| crystal | theory | interface dipole Δ [eV] |
|---|---|---|
| Fd-3m C(100) on P42/mmc PtS(100) | ML-r²SCAN+rVV10 | 0.81 |
| Pn-3m SiC₂N₄(110) on an I-42d AgInSe₂(110) substrate | ML-r²SCAN+rVV10 | -0.11 |
| I4₁/amd TiO₂(101) on a P3₂21 SiO₂(10-11) substrate, lattice match 2 | ML-r²SCAN+rVV10 | -2.20 |
| Fm-3m KCl(100) on F-43m InP(110) | ML-r²SCAN+rVV10 | -1.39 |
| Fm-3m MnS(100) on a Fd-3m C(111) substrate | ML-r²SCAN+rVV10 | -2.13 |
| P-3m1 La₂O₃(0001) on a P-4m2 InGaAs₂(001) [zincblende (100)] substrate | ML-r²SCAN+rVV10 | -1.14 |
| P6₃/mmc MoS₂(0001) on a Fd-3m La₂Sn₂O₇(100) substrate | ML-r²SCAN+rVV10 | 0.04 |
| R3c BiFeO₃(11-20) on a Pnma CaSnO₃(001) substrate | ML-r²SCAN+rVV10 | 0.60 |
| C2/c SrGa₄O₇(100) on a P2₁/c As₂Se₃(010) substrate | ML-r²SCAN+rVV10 | 0.24 |
| R-3m NaInSe₂(11-20) on an I4₁22 CdAs₂(110) substrate | ML-r²SCAN+rVV10 | -0.08 |
| C2/m Y₂Si₂O₇(110) on a P4mm PbTiO₃(100) substrate | ML-r²SCAN+rVV10 | 0.03 |
| P4/nmm TaMoN(001) on a P6₃mc CdSe(11-20) substrate | ML-r²SCAN+rVV10 | -1.85 |
| P6/mmm SrAg₅(10-10) on a P-3m1 Ag₂BaS₂(0001) substrate | ML-r²SCAN+rVV10 | -0.56 |
| P6/mmm YSi₂(10-11) on a C2/c Y₂SiO₅(10-1) substrate | ML-r²SCAN+rVV10 | 0.61 |
| Fm-3m NaI(100) on R-3m KLaTe2(10-11) | ML-r²SCAN+rVV10 | 0.04 |
| Fm-3m ThO₂(111) on a R-3 CaSnO₃(10-14) substrate | ML-r²SCAN+rVV10 | -0.59 |
| P4₂/ncm AuI(001) on a P4₁2₁2 TeO₂(101) substrate | ML-r²SCAN+rVV10 | -0.05 |
| Fm-3m Na₂Se(111) on a R-3m SrCeN₂(10-14) substrate | ML-r²SCAN+rVV10 | -0.24 |
| R-3m CaCN2(01-12) on P21/c NdCuS2(001) | ML-r²SCAN+rVV10 | -1.30 |
| Cm AlGa₃N₄(010) [wurtzite (11-20)] on a F-43m AlP(111)A substrate | ML-r²SCAN+rVV10 | 0.07 |
| I-42m Cu₂CdSiTe₄(001) on a Fd-3m Si(110) substrate, lattice match 2 | ML-r²SCAN+rVV10 | -0.46 |
| I-42m Ag₂BaGeS₄(100) on a P2₁/c Ba₂TiO₄(10-1) substrate | ML-r²SCAN+rVV10 | 1.62 |
| Pnma Sb₂S₃(100) on a Pnnm FeAs₂(010) substrate | ML-r²SCAN+rVV10 | -0.41 |
| Fm-3m K₂SnCl₆(100) on a Pmn2₁ Cu₃AsS₄(110) substrate | ML-r²SCAN+rVV10 | -0.76 |